crystal  symmetry  functional  stiffness coefficient c13 [GPa]
P1 Pd5 Pt7 Se1 Ti1  P31m, No. 157  ML-r2SCAN  147
Cu2 In2 Sr1  I4/mmm, No. 139  ML-r2SCAN  50